- AlMgBO4 (space group Imma): ML-HSE06 electronic dielectric constant 2.95
- Al3Os on a-SiO2: ML-r²SCAN (remark: a learned potential made the glass) unrelaxed Wad 0.93 J m⁻²
- PbS(100)/rhombohedral Al2O3(0001) heterojunction: ML-r²SCAN+rVV10 with HSE06 band edges valence band offset ΔEv (positive if lower in Al2O3) 3.05 eV
- anhydrous cadmium sulfate (space group Cmcm): ML-r²SCAN hole eff. mass 1.89 mₑ
- AlIn3Ho5 (space group P63/mcm): ML-r²SCAN plasma energy 2.10 eV
- amorphous Al84Sn16 oxide: ML-r²SCAN (remark: a learned potential made the glass) static relative permittivity 9.8
- Sc4FN4 (space group I4/m), (101) facet: ML-r²SCAN γ_surf 1.19 J m⁻²
- Zn7AgLa2 (space group P-4m2): ML-r²SCAN predicted band gap 0.00 eV
- Sn3Ag2La9LiS21 (space group P63): ML-r²SCAN+rVV10 hole eff. mass 2.10 mₑ
- Ta16B15 (space group C2): ML-r²SCAN compression modulus 293 GPa
- TiC(100)/1L-ZrSe2: ML-r²SCAN+rVV10 work per unit area to rigidly separate the interface 0.54 J m⁻²
- Cs3MnBr5 (space group P2221): ML-r²SCAN+U predicted band gap 4.29 eV
- K3GdAs2S8 (space group C2/c), (111) surface: ML-r²SCAN+rVV10 γ_surf 0.33 J m⁻²
- ScSrBaLiSe (space group P4/nmm): ML-r²SCAN elastic shear modulus 12.5 GPa
- LaFeO3 (space group P-421m), T/K = 300: ML-r²SCAN+U lattice thermal conductivity without isotope scattering 4.6 W m-1 K-1
- β-Ga2O3(010)/GdB6 interface: ML-r²SCAN areal energy density of the interface -0.10 J m⁻²
- α-Ga2O3(0001)/MgEr interface: ML-r²SCAN areal energy density of the interface -6.48 J m⁻²
- amorphous gallium-indium-selenium (29 at.% Ga, 2 at.% In and 69 at.% Se): ML-r²SCAN+rVV10 (remark: a learned potential made the glass) E-modulus 25.9 GPa
- Sr12C3NO2 (space group P21/c): ML-HSE06 predicted band gap 0.00 eV
- 4H-SiC(0001)/VPd2 interface: ML-r²SCAN areal energy density of the interface 1.10 J m⁻²
- AlP(001)/ScGa3 interface: ML-r²SCAN with HSE06 band edges (remark: this method failed a lab check) n-type barrier height 0.36 eV
- a-Al16.9La13.4Si8.1O61.6: an ML model of a learned potential mass density 4.18 g/cm^3
- a-Al30.8Zr7.7O61.5: ML-r²SCAN (remark: a learned potential made the glass) static relative permittivity 11.4
- titanium monosilicide (space group Pnma), (110) facet: ML-r²SCAN work function 3.99 eV